Machine-learning estimates, not calculations

| formula | method | remark | work of separation [J m⁻²] |
|---|---|---|---|
| P6/mmm ThIr5(0001) on I-42m Cu2CdSnTe4(001) | ML-predicted r2SCAN+rVV10 | this method failed a lab check: work of separation | 2.25 |
| hexagonal LaZn5 (0001) on top of tetragonal MoSi2 (110) | ML-predicted r2SCAN+rVV10 | - | 2.89 |
| tetragonal LaCuOSe (101) on top of rhombohedral Al2O3 (0001) | ML-predicted r2SCAN+rVV10 | - | 1.43 |
| cubic MgAl2O4 (111) on top of monoclinic AlGa3N4 (010) [wurtzite (11-20)] | ML-predicted r2SCAN+rVV10 | - | 2.28 |
| tetragonal Cu2CdSiTe4 (001) on top of tetragonal AgGaSe2 (101) | ML-predicted r2SCAN+rVV10 | - | 0.44 |
| Sb(0001) on GaN(10−10) (wurtzite structure) | ML-predicted r2SCAN+rVV10 | this method failed its lab check | 0.58 |
| L10 MnPt (001) on top of emplectite BiCuS2 (001) | ML-predicted r2SCAN+rVV10 | this method failed a lab check: work of separation | 2.31 |
| Im-3m Li(110) on Pm-3m TbHg(111) | ML-predicted r2SCAN+rVV10 | - | 1.5 |
| hexagonal NbN (10-10) on top of cubic TaC (100) | ML-predicted r2SCAN+rVV10 | - | 1.34 |
| cubic TiN (100) on top of orthorhombic ZrSi (111) | ML-predicted r2SCAN+rVV10 | - | 1.41 |
| MgF2 (100)–Li (110) interface | ML-predicted r2SCAN+rVV10 | this method failed a lab check: a work of adhesion's change between two substrates | 0.6 |
| monoclinic Ni3Sn4 (20-1) on top of cubic LaH2 (111) | ML-predicted r2SCAN+rVV10 | - | 1.82 |
| cubic AuZn (110) on top of hexagonal TiB2 (10-12) | ML-predicted r2SCAN+rVV10 | - | 2.86 |
| hexagonal HfB2 (0001) on top of CsCl-type ThTe (111) | ML-predicted r2SCAN+rVV10 | - | 3.92 |
| anti-ThCr2Si2-type Gd2BiO2 (101) on top of fcc Al (100) | ML-predicted r2SCAN+rVV10 | - | 1.07 |
| trigonal TiTe2 (0001) on top of tetragonal Dy2O2Te (101) | ML-predicted r2SCAN+rVV10 | this method failed a lab check: work of separation | 0.4 |
| hexagonal ZnS (10-10) [4H polytype] on top of emplectite BiCuS2 (001) | ML-predicted r2SCAN+rVV10 | - | 0.6 |
| P21212 Pd7Se4(110) on P63/mmc AlTi4N3(0001) | ML-predicted r2SCAN+rVV10 | - | 4.41 |
| rock-salt InTe (110) on top of tetragonal Cu2HgGeS4 (110) | ML-predicted r2SCAN+rVV10 | this method failed a lab check: work of separation | 0.65 |
| Sr(111) on Mo2N(100) (anti-anatase structure) | ML-predicted r2SCAN+rVV10 | this method has passed no lab check, and failed one on pairs that react | 1.76 |
| CsCl-type NdCd (110) on top of orthorhombic IrSi (010) | ML-predicted r2SCAN+rVV10 | - | 3.1 |
| CeO2 (111)–Rh (001) interface | ML-predicted r2SCAN+rVV10 | this method failed a lab check: a work of adhesion's change between two substrates | 1.91 |
| tetragonal FePd (001) on top of rhombohedral KDyS2 (10-14) | ML-predicted r2SCAN+rVV10 | this method failed a lab check: work of separation | 1.52 |
| Pna21 CdP2(100) on P21/m PbTi3O7(100) | ML-predicted r2SCAN+rVV10 | - | 0.64 |
| cubic PtSn2 (111) on top of cubic KZnF3 (110) | ML-predicted r2SCAN+rVV10 | this method failed a lab check: work of separation | 0.43 |
| tetragonal HfH2 (101) on top of orthorhombic Bi2TeO6 (010) | ML-predicted r2SCAN+rVV10 | this method failed a lab check: work of separation | 3.44 |
| P63/mmc Be(0001) on P6/mmm YGa2(0001) | ML-predicted r2SCAN+rVV10 | - | 2.76 |
| hexagonal Hf3Al3C5 (0001) on top of palmierite-type Sr3V2O8 (0001) | ML-predicted r2SCAN+rVV10 | this method failed a lab check: work of separation | 1.76 |
| fluorite CaF2 (111) on top of cubic SrTiO3 (100) | ML-predicted r2SCAN+rVV10 | - | 0.62 |
| cubic LuS (100) on top of cementite-type Cr3C (011) | ML-predicted r2SCAN+rVV10 | - | 2.5 |
| cubic TiIr3 (110) on top of cubic ZrRu (110) | ML-predicted r2SCAN+rVV10 | - | 5.28 |
| C15 ScNi2 (111) on top of cubic AlAs (111)B | ML-predicted r2SCAN+rVV10 | this method failed a lab check: work of separation | 2.67 |